# Approximate values from a learned model for possibly hypothetical materials (not simulated directly)

At the ML-r²SCAN+rVV10, quasi-harmonic to first order level, Na2UZr2Se6 (C2/m) shows a r²SCAN orientation-averaged coefficient of linear thermal expansion at 300 K of 16.5 ppm/K.
At the ML-r²SCAN, quasi-harmonic to first order level, Zr9Sc6Zn8Ag8 (P-6m2) shows a r²SCAN orientation-averaged coefficient of linear thermal expansion at 300 K of 11.7 ppm/K.
At the ML-r²SCAN level, Zr6PdGe2 (P-62m) shows an αV/3 at 300 K of 8.7 ppm/K.
At the ML-r²SCAN, quasi-harmonic to first order level, NaNbFe2O6 (P-1) shows a r²SCAN orientation-averaged coefficient of linear thermal expansion at 300 K of 9.9 ppm/K.
According to ML-r²SCAN, quasi-harmonic to first order, Sc3Mo7N11 (Cm) has a r²SCAN orientation-averaged coefficient of linear thermal expansion at 300 K of 5.4 ppm/K.
At the ML-r²SCAN level, Y5Ge3 (P63/mcm) shows an αV/3 at 300 K of 10.4 ppm/K.
At the ML-r²SCAN level, Ca2IrO4 (I41/acd) shows an αV/3 at 300 K of 8.5 ppm/K.
According to ML-r²SCAN+rVV10, ordered Al0.5Ga0.5Cr4NiS8 (P2/c) has an αV/3 at 300 K of 9.0 ppm/K.
At the ML-r²SCAN level, Sr3SiO5 (R3m) shows an αV/3 at 300 K of 9.7 ppm/K.
According to ML-r²SCAN, BaGd2PdO5 (Cm) has an αV/3 at 300 K of 11.2 ppm/K.
According to ML-r²SCAN+rVV10, BeAl2Se4 (R-3m) has an αV/3 at 300 K of 8.7 ppm/K.
According to ML-r²SCAN, quasi-harmonic to first order, WRe4In4 (I4/mmm) has a r²SCAN orientation-averaged coefficient of linear thermal expansion at 300 K of 8.9 ppm/K.
At the ML-r²SCAN, quasi-harmonic to first order level, HfSc3Re6Zn2 (P3m1) shows a r²SCAN orientation-averaged coefficient of linear thermal expansion at 300 K of 6.4 ppm/K.
According to ML-r²SCAN, quasi-harmonic to first order, GdRu3Al9 (R32) has a r²SCAN orientation-averaged coefficient of linear thermal expansion at 300 K of 8.0 ppm/K.
According to ML-r²SCAN, quasi-harmonic to first order, Y2TiN3 (I4/mmm) has a r²SCAN orientation-averaged coefficient of linear thermal expansion at 300 K of 9.6 ppm/K.
At the ML-r²SCAN, quasi-harmonic to first order level, FeS (Pnma) shows a r²SCAN orientation-averaged coefficient of linear thermal expansion at 300 K of 14.4 ppm/K.